{"compound": "Fr2Bi2(SeO3)3F2", "space_group": "Cm", "method": "ML-DFT (r2SCAN)", "longitudinal g_max [mV m/N]": 225}
{"compound": "tetragonal PtZrPd2Sb2", "space_group": "I-42d", "method": "ML-DFT (r2SCAN)", "longitudinal g_max [mV m/N]": 7}
{"compound": "orthorhombic Sr2MgAsP", "space_group": "Cmc2_1", "method": "ML-r2SCAN+rVV10 and r2SCAN", "longitudinal g_max [mV m/N]": 69}
{"compound": "tetragonal Na2Be5O6", "space_group": "P-4m2", "method": "ML-DFT (r2SCAN)", "longitudinal g_max [mV m/N]": 11}
{"compound": "BaZn15S16", "space_group": "Pm", "method": "ML-r2SCAN+rVV10 and r2SCAN", "longitudinal g_max [mV m/N]": 26}
{"compound": "rhombohedral Hg3PS4I", "space_group": "R3m", "method": "ML-r2SCAN+rVV10 and r2SCAN", "longitudinal g_max [mV m/N]": 115}
{"compound": "triclinic Pb5H8LiNO4", "space_group": "P1", "method": "ML-r2SCAN+rVV10 and r2SCAN", "longitudinal g_max [mV m/N]": 105}
{"compound": "monoclinic Na6AlF12", "space_group": "Pc", "method": "ML-DFT (r2SCAN)", "longitudinal g_max [mV m/N]": 70}
{"compound": "orthorhombic SrAl5O7F3", "space_group": "Cmc2_1", "method": "ML-DFT (r2SCAN)", "longitudinal g_max [mV m/N]": 68}
{"compound": "rhombohedral Mg3Gd4O9", "space_group": "R3", "method": "ML-r2SCAN and HSE06", "longitudinal g_max [mV m/N]": 33}
{"compound": "tetragonal Cu2BeSiSe4", "space_group": "I-42m", "method": "ML-DFT (r2SCAN)", "longitudinal g_max [mV m/N]": 11}
{"compound": "EuAg2SiSe3S", "space_group": "P1", "method": "ML-r2SCAN+rVV10 and r2SCAN", "longitudinal g_max [mV m/N]": 75}
{"compound": "Ba2V3O9", "space_group": "P21", "method": "ML-PBEsol+U", "longitudinal g_max [mV m/N]": 52}
{"compound": "HfPdSn", "space_group": "F-43m", "method": "ML-DFT (r2SCAN)", "longitudinal g_max [mV m/N]": 5}
{"compound": "Gd3CuSnS7", "space_group": "P63", "method": "ML-r2SCAN and HSE06", "longitudinal g_max [mV m/N]": 147}
{"compound": "triclinic NaAgCd2B2S6", "space_group": "P1", "method": "ML-r2SCAN+rVV10 and r2SCAN", "longitudinal g_max [mV m/N]": 110}